Students should remember that Rb$_{2}$YAgI$_{6}$ has an ML-estimated energy gap of 3.6 eV. Students should remember that TiH$_{6}$N$_{2}$O$_{10}$ has an ML-estimated energy gap of 3.7 eV. Students should remember that CsCl$_{0.9}$I$_{0.1}$ has an ML-estimated energy gap of 7.2 eV. Students should remember that Zn$_{0.74}$Hg$_{0.26}$Se has an ML-estimated energy gap of 1.6 eV.